| compound | space group | case | method | remark | result |
|---|---|---|---|---|---|
| a-Ho₀.₉C₀.₁O₁.₅₅ on a GaN substrate | - | - | ML-r2SCAN with hybrid band edges | a learned potential made the glass; this method failed a lab check; 4f levels left out | conduction band offset (barrier for electrons) 1.59 eV |
| TaGe₂/GaP(001) interface | - | - | ML-r2SCAN with HSE06 band edges | this method failed a lab check | Schottky barrier Φn 1.18 eV |
| rhombohedral MgLu₂SrSeS₄ | No. 160 | - | ML-r2SCAN and r2SCAN+rVV10 | - | low-frequency dielectric constant 11.7 |
| orthorhombic Cu₂LiF₅ | No. 63 | paired Li-on-Cu and Cu-on-Li antisites, charge: 0 | ML-DFT-r2SCAN | - | close anti-site pair energy 0.61 eV |
| cubic Nb₃TaAl₄Ca₈O₂₄ | No. 221 | - | ML-DFT-HSE06 | - | predicted E_gap 4.45 eV |
| BL LaOI | - | - | ML-r2SCAN+rVV10 | this method failed a lab check | separation work 0.257 J/m^2 |
| bilayer ScAg2S4 | - | - | ML-r2SCAN+rVV10 | this method failed a lab check | separation work 0.379 J/m^2 |
| tetragonal Ti₆C₂B | No. 136 | - | ML-DFT-r2SCAN | without LO-TO splitting | highest phonon wavenumber at q = 0 (without LO–TO splitting) 720 cm-1 |